Estimates for ideal, clean interfaces

formula & method & remark & ideal work of separation [J/m²] \\
\hline
cubic Fe(110) with a C15 ZrW$_2$(110) overlayer & ML-estimated r2SCAN+rVV10 & - & 4.5 \\
P63/mcm Ti5Si3(10-10) on Cmc21 Rb2S3(100) & ML-estimated r2SCAN+rVV10 & this method failed a lab check: work of separation & 2.17 \\